Estimated by a model fitted to DFT

With ML-predicted r2SCAN+rVV10, we obtain for a boron phosphide (110)/arsenic telluride (001) stack a separation work of 0.66 J/m^2.
With ML-predicted r2SCAN+rVV10, we obtain for P63/mmc Hf2S(0001) on P63/mmc WB2(0001) a separation work of 5.86 J/m^2.
With ML-predicted r2SCAN+rVV10, we obtain for a tantalum(110)/zinc metasilicate (100) stack (remark: this method failed a lab check: work of separation) a separation work of 2.1 J/m^2.
Calculations on a TiTc(110)/iron monostannide (20-21) stack with ML-predicted r2SCAN+rVV10 yield a separation work of 3.67 J/m^2.
With ML-predicted r2SCAN+rVV10, we obtain for a LaCd(100)/indium borate (10-14) stack (remark: this method failed a lab check: work of separation) a separation work of 2.7 J/m^2.
With ML-predicted r2SCAN+rVV10, we obtain for a palladium ditelluride (0001)/PtSn(10-11) stack a separation work of 1.45 J/m^2.
With ML-predicted r2SCAN+rVV10, we obtain for Ibam V6Si5(011) on Pnma Co2Si(101) a separation work of 4.71 J/m^2.
Calculations on I4mm BaSrTi2O6(110) [perovskite (100)] on F-43m AlP(100) with ML-predicted r2SCAN+rVV10 yield a separation work of 1.84 J/m^2.
With ML-predicted r2SCAN+rVV10, we obtain for P21/c TaON(11-1) on I41/amd GdVO4(110) a separation work of 1.59 J/m^2.
With ML-predicted r2SCAN+rVV10, we obtain for R-3m SrNiF6(10-10) on I41/amd YVO4(100) a separation work of 0.68 J/m^2.
Calculations on a magnesium(0001) coating on V-terminated trivanadium silicide (111) with ML-predicted r2SCAN+rVV10 (remark: this method has passed no lab check, and failed one on pairs that react) yield an ideal work of separation (W_sep) of 2.3 J/m^2.
With ML-predicted r2SCAN+rVV10, we obtain for a nickel(111)/Gd₂BiO₂(101) stack a separation work of 1.89 J/m^2.
With ML-predicted r2SCAN+rVV10, we obtain for a potassium(110)/yttrium oxyfluoride (0001) stack (remark: this method failed a lab check: work of separation) a separation work of 0.34 J/m^2.
Calculations on Cmcm NiB(010) on P-6m2 InSe(0001) with ML-predicted r2SCAN+rVV10 (remark: this method failed a lab check: work of separation) yield a separation work of 0.43 J/m^2.
Calculations on Cmcm ZrSi2(001) on P4/mbm Mo3B2(100) with ML-predicted r2SCAN+rVV10 yield a separation work of 4.38 J/m^2.
Calculations on a zinc orthostannate (011) [spinel (111)]/scandium oxysulfide (0001) stack with ML-predicted r2SCAN+rVV10 yield a separation work of 2.01 J/m^2.
With ML-predicted r2SCAN+rVV10, we obtain for a HoTl(100)/cubic tantalum nitride (100) stack a separation work of 2.43 J/m^2.
With ML-predicted r2SCAN+rVV10, we obtain for a tantalum diboride (10-11)/monoclinic gallium oxide (100) stack (remark: this method failed a lab check: work of separation) a separation work of 0.82 J/m^2.
With ML-predicted r2SCAN+rVV10, we obtain for an AlInP₂(100) [zincblende (110)]/tricalcium tungstate (010) stack a separation work of 1.87 J/m^2.
With ML-predicted r2SCAN+rVV10, we obtain for C2/m TaSb2(20-1) on Fm-3m Pt(100) a separation work of 3.06 J/m^2.
With ML-predicted r2SCAN+rVV10, we obtain for P4/nmm BiOCl(001) on Pmc21 AlInN2(010) [wurtzite (10-10)] a separation work of 0.43 J/m^2.
With ML-predicted r2SCAN+rVV10, we obtain for a niobium-germanium(110)/Sr₂SnS₄(100) stack (remark: this method failed a lab check: work of separation) a separation work of 2.57 J/m^2.
With ML-predicted r2SCAN+rVV10, we obtain for a ruthenium aluminide (100)/Ta₃B₂(100) stack a separation work of 6.3 J/m^2.
Calculations on a platinum(110)/magnesium germanium phosphide (100) stack with ML-predicted r2SCAN+rVV10 (remark: this method failed a lab check: work of separation) yield a separation work of 3.47 J/m^2.